Estimated by a model fitted to DFT

ML-predicted HSE06 run on α-quartz SiO2, I–Ge complex (I(O)–Ge(Si)) finished: pairing energy (E_F = E_v + E_g/2, positive if bound) = 0.47 eV
estimated HSE06 run on corundum (Al2O3), Al–Ca complex (Al(i)–Ca(Al)) finished: pairing energy (neutral defects, positive if bound) = 7.9 eV
surrogate HSE06 run on 4H-SiC in P63mc, Fe in an interstitial position neighboring vanadium on the Si site finished: pairing energy (E_F = E_v + E_g/2, positive if bound) = 0.99 eV
surrogate HSE06 run on bixbyite Y2O3, Si–B complex (Si(Y)–B(Y)) finished: pairing energy (B(Y)⁰ + Si(Y)⁻ ⇌ (B(Y)–Si(Y))⁻, positive if bound) = 1.19 eV
ML-HSE06 run on zinc-blende GaAs in F-43m, P on Ga's site next to interstitial Li finished: pairing energy (P(Ga)²⁺ + Li(i)⁺ ⇌ (P(Ga)–Li(i))³⁺, positive if bound) = -0.71 eV
estimated HSE06 run on sinoite (Si2N2O), S–Ca complex (S(O)–Ca(Si)) finished: pairing energy (Ca(Si)⁺ + S(O)⁺ ⇌ (Ca(Si)–S(O))²⁺, positive if bound) = 3.7 eV
estimated HSE06 run on InGaZnO4 in P2/m, Ti–K complex (Ti(In)–K(In)), alloy in an ordered configuration finished: pairing energy (p-type limit, E_F = E_v, positive if bound) = 0.05 eV
surrogate HSE06 run on monoclinic HfO2 in P21/c, F on O's site next to Nb on Hf's site finished: pairing energy (F(O)⁺ + Nb(Hf)⁰ ⇌ (F(O)–Nb(Hf))⁺, positive if bound) = 0.04 eV
ML-estimated HSE06 run on m-ZrO2, Mn–Ga complex (Mn(Zr)–Ga(Zr)) finished: pairing energy (Ga(Zr)⁰ + Mn(Zr)⁺ ⇌ (Ga(Zr)–Mn(Zr))⁺, positive if bound) = 0.58 eV
ML-estimated HSE06 run on Si, Cl–Ag complex (Cl(Si)–Ag(Si)) finished: pairing energy (p-type limit, E_F = E_v, positive if bound) = 1.84 eV
ML-estimated HSE06 run on zinc-blende AlAs in F-43m, Nb on Al's site next to O on As's site finished: pairing energy (n-type limit, E_F = E_c, positive if bound) = 1.05 eV
ML-estimated HSE06 run on zinc-blende InP in F-43m, Lu on In's site next to Se on P's site finished: pairing energy (n-type limit, E_F = E_c, positive if bound) = 0.06 eV